Mn₃Ga₂Ge (space group Cmmm, #65) by ML-r²SCAN -> elastic stiffness constant C12 43 GPa
La₂Ni₄AgSb₃ (space group P4̄m2, #115) by ML-r²SCAN -> elastic stiffness constant C12 62 GPa